Calculated results with some random noise added

Ga migration by the vacancy mechanism in BeO (space group P63mc) (wurtzite, on Be's site, paired with a vacancy of Be, charge -1) was studied in approximate r2SCAN, where its migration barrier (within the (0 0 1) plane) equals 1.7 eV.
Interstitial Co diffusion in cuprite dicopper oxide (space group Pn3̄m) (q = +1, unpaired electrons: 2) was studied in approximate r2SCAN (remark: The search reached its limit of time before it had tried every likely hop, so a lower path is likelier than usual), where its migration barrier (in all three dimensions) equals 0.75 eV.
Within approximate r2SCAN, Al migration by the interstitial mechanism in Si3N4 (space group P63/m) (β-phase, charge +3) is found to have a migration barrier (along [0 0 1]) of 0.21 eV.
Within approximate r2SCAN, interstitial N diffusion in bixbyite yttrium(III) oxide (space group Ia3̄) (q = -3) (remark: In r2SCAN a form with the displaced host atom further from the guest, or the host further rearranged, lies up to 0.3 eV below the lowest compact form) is found to have a migration barrier (in all three dimensions) of 2 eV.
Within approximate HSE06, interstitial Mn diffusion in hexagonal lanthanum(III) oxide (space group P3̄m1) (q = +3, unpaired electrons: 4) (remark: The lowest form's or the saddle's largest moves, in the smaller cell and then in HSE06, add up to over 0.8 Å, so HSE06's value is less sure) is found to have a migration barrier (within the (0 0 1) plane) of 1.56 eV.
Within approximate r2SCAN, Zn migration by the vacancy mechanism in TiC (space group Fm-3m) (rock-salt, on Ti's site, paired with a vacancy of Ti) (remark: The search reached its limit of time before it had tried every likely hop, so a lower path is likelier than usual; The C atoms round a vacancy of Ti can bond to each other in many ways, of which a search meets only some) is found to have a migration barrier (in all three dimensions) of 5.87 eV.
Within approximate HSE06, interstitial Ar diffusion in fluorite-type calcium difluoride (space group Fm3̄m) (q = 0) is found to have a migration barrier (in all three dimensions) of 0.93 eV.
Within approximate r2SCAN, Ru migration by the interstitial mechanism in BN (space group F-43m) (zinc-blende, charge +2) is found to have a migration barrier (in all three dimensions) of 3.85 eV.
V(Sn)-mediated In(Sn) diffusion in rutile stannic oxide (space group P4₂/mnm) (q = -5) was studied in approximate r2SCAN (remark: r2SCAN's barrier changed by -0.46 eV from the smaller supercell to the larger, so it may not be converged in the cell's size; The guest and the vacancy have formal charges of one sign, so they may repel, and be kept together only by the definition), where its migration barrier (in all three dimensions) equals 2.05 eV.
Interstitial vanadium diffusion in wurtzite zinc(II) oxide (space group P6₃mc) (q = +2, unpaired electrons: 3) was studied in approximate r2SCAN (remark: In r2SCAN a form with the displaced host atom further from the guest, or the host further rearranged, lies up to 0.2 eV below the lowest compact form; At the lowest form or the saddle a carrier is only weakly bound, and spreads over much of the supercell), where its migration barrier (within the (0 0 1) plane) equals 1.62 eV.
Within approximate HSE06, Ru migration by the interstitial mechanism in In2O3 (space group Ia-3) (bixbyite, charge +2) (remark: At the highest saddle the closed shell isn't the lowest electronic state; If the spin changes on the way, to 2 unpaired electrons, the barrier in r2SCAN could be as low as 2.16 eV) is found to have a migration barrier (in all three dimensions) of 2.88 eV.
Ni migration by the interstitial mechanism in HfO2 (space group P21/c) (monoclinic, charge +2) was studied in approximate HSE06 (remark: At the highest saddle the closed shell isn't the lowest electronic state; If the spin changes on the way, to 2 unpaired electrons, the barrier in r2SCAN could be as low as 3.27 eV; If the spin changes on the way, to 2 unpaired electrons, the barrier in HSE06 could be as low as 3.10 eV), where its migration barrier (within the (1 0 0) plane) equals 4.06 eV.
Interstitial Cl diffusion in 3C-carborundum (space group F4̄3m) (q = +1) was studied in approximate r2SCAN, where its migration barrier (in all three dimensions) equals 1.54 eV.
Within approximate HSE06, interstitial Sn diffusion in diamond-cubic germanium (space group Fd3̄m) (q = 0) (remark: The lowest form's or the saddle's largest moves, in the smaller cell and then in HSE06, add up to over 0.8 Å, so HSE06's value is less sure) is found to have a migration barrier (in all three dimensions) of 1.13 eV.
Interstitial B diffusion in rhombohedral lanthanum aluminum oxide (space group R3̄c) (q = +3) was studied in approximate HSE06, where its migration barrier (within the (0 0 1) plane) equals 1.62 eV.